* cubic V3Mo5 (space group Im-3m, #229): ML-DFT (r2SCAN) optical reflectivity R at 633 nm 59.9 %
* rhombohedral Ho2RuZn3 (space group R-3m, #166): ML-DFT (r2SCAN) optical reflectivity R at 633 nm 55.3 %
* orthorhombic HoAlB4 (space group Cmmm, #65): ML-DFT (r2SCAN) optical reflectivity R at 633 nm 49.5 %
* hexagonal Zr9Cr4Fe (space group P63/mmc, #194): ML-DFT (r2SCAN) optical reflectivity R at 633 nm 58.6 %
* tetragonal La2Zn4AlGe3 (space group P-4m2, #115): ML-DFT (r2SCAN) optical reflectivity R at 633 nm 56.8 %
* orthorhombic TaTi3V6Ag3Mo7 (space group Fdd2, #43): ML-DFT (r2SCAN) optical reflectivity R at 633 nm 61.4 %
* hexagonal ScRhSn (space group P-62m, #189): ML-DFT (r2SCAN) optical reflectivity R at 633 nm 48.8 %
* La3Al11ZnRh3 (space group P-4m2): ML-DFT (r2SCAN) optical reflectivity R at 633 nm 56.5 %
* orthorhombic V2NiRh3 (space group Cmmm, #65): ML-DFT (r2SCAN) optical reflectivity R at 633 nm 69.3 %
* trigonal Hf2Te3S (space group P-3m1, #164): ML-r2SCAN+rVV10 optical reflectivity R at 633 nm 47.7 %
* tetragonal Ba2Pd3SrAs4 (space group P-4m2, #115): ML-r2SCAN+rVV10 optical reflectivity R at 633 nm 36.6 %
* rhombohedral Ba3La2Mg27In6Cu8 (space group R-3m, #166): ML-DFT (r2SCAN) optical reflectivity R at 633 nm 71.1 %
* cubic Zr3Zn (space group Pm-3n, #223): ML-DFT (r2SCAN) optical reflectivity R at 633 nm 67.5 %
* TlY5Te4 (space group I4/m): ML-DFT (r2SCAN) optical reflectivity R at 633 nm 38.2 %
* orthorhombic Sr2Cu2Al (space group Immm, #71): ML-DFT (r2SCAN) optical reflectivity R at 633 nm 67.1 %
* Pd2AgAu (space group R-3m): ML-DFT (r2SCAN) optical reflectivity R at 633 nm 62.3 %